# Machine-learning estimates for real and hypothetical materials

crystal & space group & theory & result \\
\hline
K$_2$Li$_3$GaO$_4$ & P4/mcc & ML-r²SCAN & hole mass 4 m_e \\
Zr$_{15}$WO$_{32}$ & I$\bar{4}$2m & ML-r²SCAN & hole mass 16 m_e \\
Li5BeBiB4S11 & P1 & ML-r²SCAN & hole mass 1.7 m_e \\
CaMgSeS & Pnma & ML-HSE06 with spin-orbit coupling where it matters, averaged at 300 K, over all directions & mean hole mass in HSE06 0.8 mₑ \\
SmAsO$_4$ & P1 & ML-r²SCAN & hole mass 6 m_e \\
FrTaF6 & R-3 & ML-r²SCAN & hole mass 23 m_e \\
GaTeI & P6$_3$mc & ML-r2SCAN+rVV10 & hole mass 0.8 m_e \\
triclinic NaLaIn₂Br₆ & P1̄, #2 & ML-r2SCAN+rVV10 & hole mass 2.2 m_e \\
Ag$_2$H$_2$IBrCl$_2$ & P2$_1$/c & ML-r2SCAN+rVV10 & hole mass 1.4 m_e \\
ZrSbAsO$_6$F$_2$ & P$\bar{1}$ & ML-r2SCAN+rVV10 & hole mass 6 m_e \\
Ca2MnP2PtS10 & P-1 & ML-r2SCAN+rVV10 & hole mass 5 m_e \\
Li$_4$MgP$_3$Se$_7$O$_4$ & C2 & ML-r²SCAN & hole mass 2.0 m_e \\